# Surrogate-model predictions for materials that may not exist (not first-principles results)

LiTlTc5S8O3 in Cmcm | ML-DFT (r2SCAN) | E_f -1.04 eV per atom
In-Zn-Si-O glass (cation ratio In:Zn:Si = 79:14:7) | ML-r²SCAN+rVV10 (remark: a learned potential made the glass) | formation energy E_f -1.85 eV per atom
Au2Ag3Zn in Cm | ML-DFT (r2SCAN) | plasma energy ħω_p (r2SCAN) 7.72 eV
4H-SiC covered by a-Lu2O3 | ML-r²SCAN with hybrid band edges (remark: a learned potential made the glass; this method failed a lab check) | conduction band offset (CBO, the insulator minus the semiconductor) -0.09 eV
GdDyBi6S6O6 in P-1, O vacancy defect (VO), growth conditions giving the lowest defect formation energy | ML-r²SCAN with HSE06 band edges (remark: further charges may be stable) | formation energy with the Fermi level at midgap 0.46 eV
CsCa4As3 in P4/mmm | ML-DFT (r2SCAN) | ε_∞ (r2SCAN) 5.80
Mg5NiZn4 in P4/mmm | ML-DFT (r2SCAN) | B_0 63 GPa
Pm-3m TiTc(110) on P31c Si3N4(10-10) | ML-r²SCAN+rVV10 (remark: this method failed a lab check) | work of separation per unit area 3.56 J/m^2
Mg14FeCrO16 in Pmmm | ML-hybrid DFT (HSE06) | electronic contribution to the dielectric constant 3.22
CdSnSbP in Cc, W at the Sn position (WSn) | an ML model of the study of a defect (r²SCAN+rVV10, against HSE06's band edges) (remark: further charges may be stable) | mid-gap defect formation energy in the most favourable chemical-potential limit 3.50 eV
gallium antimonide (110) in F-43m | ML-DFT (r2SCAN) | DFT-r2SCAN OH adsorption energy 0.09 eV
Ca5N2S2 in C2/m | ML-GW (G₀W₀@r²SCAN) | predicted electronic band gap 2.69 eV